Within ML-r²SCAN, MnAu14Mg in P321 is found to have a plasma energy of 6.3 eV.